Estimates for ideal, clean interfaces

- Pd(001) on B-ended AlB2(0001) (aluminium diboride structure): surrogate r2SCAN+rVV10 (remark: this method has passed no lab check, and failed one on pairs that react) work of separation 3.69 J/m2
- I4/mmm ZrH2(101) on C2/m Ni3Sn4(001): surrogate r2SCAN+rVV10 work of separation 1.91 J/m2
- BaMg₂As₂(101̄1) [P3̄m1]/Sr₄As₂O(110) [I4/mmm] stack: surrogate r2SCAN+rVV10 work of separation 0.93 J/m2
- VN(100) [Fm3̄m]/Ti₃InN(100) [Pm3̄m] stack: surrogate r2SCAN+rVV10 work of separation 4.83 J/m2
- Mg₂PN₃(100) [Cmc2₁]/LaCrO₃(110) [Pnma] stack: surrogate r2SCAN+rVV10 work of separation 1.78 J/m2
- CsAgO(110) [I4/m]/Ba₃P₄(010) [Fdd2] stack: surrogate r2SCAN+rVV10 work of separation 0.82 J/m2
- Sn(110) [I4₁/amd]/TaNi₃(001) [Pmmn] stack: surrogate r2SCAN+rVV10 work of separation 2.97 J/m2
- W(100) [Im3̄m]/Ir(111) [Fm3̄m] stack: surrogate r2SCAN+rVV10 work of separation 6.16 J/m2
- F-43m CdS(100) on Cmc21 Cs2Se3(010): surrogate r2SCAN+rVV10 work of separation 0.53 J/m2
- NbGa₃(101) [I4/mmm]/LaRh₂(111) [Fd3̄m] stack: surrogate r2SCAN+rVV10 work of separation 3.22 J/m2
- NiSi(001) [Pnma]/Hf(101̄1) [P6₃/mmc] stack: surrogate r2SCAN+rVV10 work of separation 4.58 J/m2
- BaMoO₃(111) [Pm3̄m]/MoS₂(0001) [P6₃/mmc] stack: surrogate r2SCAN+rVV10 (remark: this method failed a lab check: work of separation) work of separation 2.25 J/m2
- NdRhO₃(100) [Pnma]/BiFeO₃(112̄0) [R3c] stack: surrogate r2SCAN+rVV10 work of separation 2.99 J/m2
- Cmcm ZrSi(010) on P-4m2 Si3Ge(112) [diamond structure (110)]: surrogate r2SCAN+rVV10 (remark: this method failed a lab check: work of separation) work of separation 2.14 J/m2
- PbSe(110) [Fm3̄m]/KCl(110) [Fm3̄m] stack: surrogate r2SCAN+rVV10 work of separation 0.62 J/m2
- P-6m2 WN(0001) on Pm-3m TiIr3(111): surrogate r2SCAN+rVV10 work of separation 7.57 J/m2
- tugarinovite-structured WO₂(111) covered by AgMg(110): surrogate r2SCAN+rVV10 (remark: this method has passed no lab check, and failed one on pairs that react) work of separation 1.49 J/m2
- NaO(101̄0) [P6̄2m]/Ba₃SiO₅(001) [I4/mcm] stack: surrogate r2SCAN+rVV10 work of separation 0.93 J/m2
- Bi₂Te₂S(0001) [R3̄m]/RbTmO₂(0001) [R3̄m] stack: surrogate r2SCAN+rVV10 work of separation 0.33 J/m2
- CuS(0001) [P6₃/mmc]/MoO₃(100) [Pnma] stack: surrogate r2SCAN+rVV10 (remark: this method failed a lab check: work of separation) work of separation 0.74 J/m2
- AlInN₂(010) [Pmc2₁] [wurtzite (10-10)]/Li₂O(111) [Fm3̄m] stack: surrogate r2SCAN+rVV10 work of separation 1.42 J/m2
- F-43m ZnTe(110) on Pnnm OsP2(101): surrogate r2SCAN+rVV10 work of separation 1.01 J/m2
- ZrRu(100) [Pm3̄m]/AuSn(101̄1) [P6₃/mmc] stack: surrogate r2SCAN+rVV10 work of separation 3.23 J/m2
- R-3m Bi(0001) on I4/mcm W2B(101): surrogate r2SCAN+rVV10 work of separation 2.06 J/m2
- FePt(001) [P4/mmm]/TbN(100) [Fm3̄m] stack: surrogate r2SCAN+rVV10 (remark: this method failed a lab check: work of separation) work of separation 2.68 J/m2
- Cr₃Si(111) [Pm3̄n]/Bi₂Ir₂O₇(111) [Fd3̄m] stack: surrogate r2SCAN+rVV10 work of separation 4.14 J/m2
- Fm-3m ScS(100) on Amm2 KNbO3(100): surrogate r2SCAN+rVV10 (remark: this method failed a lab check: work of separation) work of separation 0.34 J/m2
- PdAs₂(111) [Pa3̄]/ZnTe(111)A [F4̄3m] stack: surrogate r2SCAN+rVV10 (remark: this method failed a lab check: work of separation) work of separation 1.07 J/m2
- FeNi₃(100) [Pm3̄m]/ScRh₃(100) [Pm3̄m] stack: surrogate r2SCAN+rVV10 work of separation 4.93 J/m2
- WC(101̄1) [P6̄m2]/SrAgP(101̄2) [P6₃/mmc] stack: surrogate r2SCAN+rVV10 (remark: this method failed a lab check: work of separation) work of separation 2.12 J/m2
- PbCl₂(001) [Pnma]/BaZnOS(010) [Cmcm] stack: surrogate r2SCAN+rVV10 work of separation 0.49 J/m2
- MgSb₂O₆(100) [P4₂/mnm]/NiF₂(100) [P4₂/mnm] stack: surrogate r2SCAN+rVV10 work of separation 2.45 J/m2